Hg0.125Zn0.875Se/In0.25Ga0.75As0.1875P0.8125 on GaAs(110) was studied in ML-HSE06 + spin-orbit coupling (remark: this method failed a lab check), where its valence-band offset (Hg₀.₁₂₅Zn₀.₈₇₅Se minus In₀.₂₅Ga₀.₇₅As₀.₁₈₇₅P₀.₈₁₂₅) equals -0.37 eV.

EuSi2 on Si(110) was studied in ML-r2SCAN with HSE06 band edges (remark: this method failed a lab check), where its barrier height ΦBn equals 0.62 eV.

Within an ML model of a dielectric-dependent hybrid + spin-orbit coupling, the β-Ga₂O₃–β-Al₀.₇₅In₀.₅Ga₀.₇₅O₃ heterointerface grown on β-AlIn₀.₂₅Ga₀.₇₅O₃(001) (remark: this method failed a lab check) is found to have a conduction-band offset (β-Al₀.₇₅In₀.₅Ga₀.₇₅O₃ minus β-Ga₂O₃) of 0.03 eV.

Y₃O₇N [R3m] was studied in ML-HSE06 hybrid DFT, where its ε∞ equals 3.20.

Si(100) covered by SrZn₂As₂(101̄1), coincidence cell 3 was studied in ML-r2SCAN+rVV10 with HSE06 band edges, where its valence-band offset (SrZn₂As₂ minus Si) equals 0.21 eV.

iron orthotitanate [R3̄] was studied in ML-r2SCAN+U (remark: without LO-TO splitting), where its ω_max(Γ) equals 690 cm⁻¹.

A dilute solid solution of silicon in silver [P6₃/mmc] was studied in ML-r2SCAN meta-GGA, where its heat of solution with respect to the pure elemental solute equals 0.79 eV.

AlGaN₂(0001̄) with a HfN overlayer was studied in ML-r2SCAN with HSE06 band edges (remark: this method failed a lab check), where its barrier height ΦBn equals 1.91 eV.